Properties predicted by machine learning (not simulated directly)

With ML-r2SCAN+rVV10, we obtain for a (001) slab of AsCdS3Tl (space group Cmce) (from the bulk band edges) an ionization potential of 5.12 eV.